# Neural-network predictions for known or invented materials

ML-r2SCAN with HSE06 band edges predicts that Dy at the Ag position in Ag16Be7MnGe8S32 [I-4, #82] (defect formation energy minimized over growth conditions) (remark: further charges may be stable) has a defect formation energy with E$_{F}$ halfway between the VBM and CBM of 2.35 eV.

ML-r2SCAN+rVV10 with HSE06 band edges predicts that magnesium replacing aluminum ($\mathrm{Mg_{Al}}$) in Al$_{2}$SiTe [I-42d] (at the allowed chemical potentials that minimize its formation energy) (remark: further charges may be stable) has a defect formation energy with E$_{F}$ halfway between the VBM and CBM of 1.51 eV.

ML-r2SCAN with HSE06 band edges gives Li on Sr's site in SrO [Fm-3m] (in the growth that favours it most) (remark: further charges may be stable) a defect formation energy with E$_{F}$ halfway between the VBM and CBM of 0.37 eV.

ML-r2SCAN with HSE06 band edges predicts that S on F's site in Rb2HfF6 [P-62m] (in the growth that favours it most) (remark: further charges may be stable) has a defect formation energy with E$_{F}$ halfway between the VBM and CBM of 2.49 eV.

ML-r2SCAN with HSE06 band edges predicts that interstitial H in InSbO4 [P2/c] (in the growth that favours it most) (remark: further charges may be stable) has a defect formation energy with E$_{F}$ halfway between the VBM and CBM of -0.72 eV.

ML-r2SCAN with HSE06 band edges gives antimony replacing tungsten ($\mathrm{Sb_{W}}$) in tungstic oxide (WO$_{3}$) [P2$_{1}$/c] (at the allowed chemical potentials that minimize its formation energy) (remark: further charges may be stable) a defect formation energy with E$_{F}$ halfway between the VBM and CBM of 1.03 eV.

an ML model of the study of a defect (r2SCAN, against HSE06's band edges) gives niobium replacing titanium ($\mathrm{Nb_{Ti}}$) in Ti$_{3}$GaNdPb$_{2}$SrO$_{12}$ [P1] (remark: further charges may be stable) a defect formation energy E$_{f}$ (E$_{F}$ at midgap, most favorable chemical potentials) of 0.17 eV.

an ML model of the study of a defect (r2SCAN, against HSE06's band edges) gives Sm incorporated on the In sublattice in InGa$_3$N$_4$ [Cm, no. 8] (remark: further charges may be stable) a defect formation energy E$_{f}$ (E$_{F}$ at midgap, most favorable chemical potentials) of 1.65 eV.